ML-r2SCAN with hybrid band edges predicts that amorphous AlBN2 on 4H-SiC (remark: a learned potential made the glass; this method failed a lab check) has an electron barrier of 1.05 eV.

ML-r2SCAN gives the (001) facet of monoclinic Mo4Zr5C9 (C2/m) a work function of 3.98 eV.

an ML model of a dielectric-dependent hybrid+SOC predicts that SrHfO3/LaScO3 on BaTiO3(001) (remark: this method failed a lab check) has an electron barrier from the first layer into the second of 0.37 eV.

ML-r2SCAN gives Cs2SeO3 (P-3) an electronic permittivity by r2SCAN of 2.70.

ML-r2SCAN predicts that amorphous Ta55Si31Ti14 oxide (remark: a learned potential made the glass) has a formation energy of -2.92 eV/atom.

ML-r2SCAN predicts that NbRh on amorphous HfSiO4 with 7 O/nm² between them (remark: a learned potential made the glass; this method failed a lab check) has an effective work function of 5.03 eV.

ML-r2SCAN gives Zr2Ti8GeMo2 (P21/c) a formation energy of -0.15 eV per atom.

ML-r2SCAN+rVV10 predicts that monoclinic LiTlCd2HgSe4 (P2_1/c) has a hole mass of 0.97 m_e.